Approximate values from a learned model for real and hypothetical materials (not simulated directly)

compound  space group  system  functional  surface energy [J/m²]
tetragonal Zr7InSi2MoIr2 (112) surface  I4/mmm  -  ML-r2SCAN meta-GGA  1.9
hexagonal Nb3PbSn2 (11-21) surface  P-62m  -  ML-r2SCAN meta-GGA  1.2
orthorhombic CdZn3(NH2)2F6 (120) surface  Pmn21  -  ML-r2SCAN meta-GGA  0.4
cubic CoCuAl2 (111) surface  Fm-3m  -  ML-r²SCAN+rVV10  2.1
CdZn2Te3  Imm2  (110) surface  ML-r2SCAN meta-GGA  0.3
orthorhombic Gd2Y4Ag3Se3 (010) surface  Cmcm  -  ML-r2SCAN meta-GGA  0.7
monoclinic RhN2 (rhodium pernitride)  P21/c  (010) facet  ML-r2SCAN meta-GGA  1.7
rhombohedral Ba2LaFe2As2 (01-15) surface  R-3m  -  ML-r²SCAN+rVV10  0.7